Surrogate-model predictions

1. ScTaO4(010) covered by InTaO4(010): estimated r2SCAN+rVV10 work of separation 2.26 J/m²
2. Cr2AlC(0001) covered by Hf5Si3(0001): estimated r2SCAN+rVV10 work of separation 4.92 J/m²
3. Sr4As2O(001) covered by Ta(110): estimated r2SCAN+rVV10 (remark: this method failed a lab check: work of separation) work of separation 1.48 J/m²
4. Pm-3m NdZn(110) on Pm-3m YZn(111): estimated r2SCAN+rVV10 work of separation 2.1 J/m²
5. P4/mmm CuAu(110) on Cmcm CaAg(010): estimated r2SCAN+rVV10 work of separation 2.21 J/m²
6. Fm-3m Pd(111) on P-4m2 AlGaAs2(100) [zincblende (110)]: estimated r2SCAN+rVV10 (remark: this method failed a lab check: work of separation) work of separation 2.5 J/m²
7. Rb2ZnCl4(011) covered by MoB2(10-11): estimated r2SCAN+rVV10 (remark: this method failed a lab check: work of separation) work of separation 0.73 J/m²
8. MnF2(110) covered by ScAlN2(110) [wurtzite (10-10)]: estimated r2SCAN+rVV10 work of separation 1.64 J/m²
9. ScPt(110) covered by Na(110): estimated r2SCAN+rVV10 work of separation 1.06 J/m²
10. TiIr3(110) covered by Pd(111): estimated r2SCAN+rVV10 work of separation 4.36 J/m²
11. ZrSiS(001) covered by Ni3Si(111): estimated r2SCAN+rVV10 work of separation 1.48 J/m²
12. Au(111) covered by CoGa3(111): estimated r2SCAN+rVV10 work of separation 2.29 J/m²
13. Zr-ended SrZrO3(010) (orthorhombic perovskite type) covered by Na(110): estimated r2SCAN+rVV10 (remark: this method failed a lab check: a work of adhesion's change between two substrates) work of separation 0.73 J/m²
14. Fm-3m NbC(100) on I4/mcm Zr2Ni(110): estimated r2SCAN+rVV10 work of separation 3.1 J/m²
15. Dy2O2Te(101) covered by ScSe(100): estimated r2SCAN+rVV10 (remark: this method failed a lab check: work of separation) work of separation 1 J/m²
16. Sc(0001) on LiCl(001) (rock salt structure): estimated r2SCAN+rVV10 (remark: this method failed a lab check: a work of adhesion's change between two substrates) work of separation 0.58 J/m²